Machine-learning estimates, not calculations

With ML-r2SCAN+rVV10, we obtain for Fe4N (100) [Pm-3m] deposited on Ti2GaC (0001) [P6_3/mmc] a work of interfacial separation of 4.8 J/m2. Calculations on Nb3Ge (100) [Pm-3n] deposited on NaF (100) [Fm-3m] with ML-r2SCAN+rVV10 (remark: this method failed a lab check: work of separation) yield a work of interfacial separation of 0.6 J/m2. Calculations on NaInSe2 (10-14) [R-3m] deposited on SrCl2 (110) [Fm-3m] with ML-r2SCAN+rVV10 yield a work of interfacial separation of 0.4 J/m2. Calculations on TiC (100) [Fm-3m] deposited on MgI2 (0001) [P-3m1] with ML-r2SCAN+rVV10 (remark: this method failed a lab check: work of separation) yield a work of interfacial separation of 0.2 J/m2. Calculations on Nb3Au (100) [Pm-3n] deposited on Ti (0001) [P6_3/mmc] with ML-r2SCAN+rVV10 yield a work of interfacial separation of 4.4 J/m2. With ML-r2SCAN+rVV10, we obtain for TiRu (110) [Pm-3m] deposited on Ti3Ge (110) [I-4] a work of interfacial separation of 3.8 J/m2. Calculations on TiSe2 (0001) [P-3m1] deposited on Lu (10-11) [P6_3/mmc] with ML-r2SCAN+rVV10 yield a work of interfacial separation of 3 J/m2. With ML-r2SCAN+rVV10, we obtain for P63/mmc Sr(0001) on Fm-3m VN(100) a work of interfacial separation of 1.3 J/m2.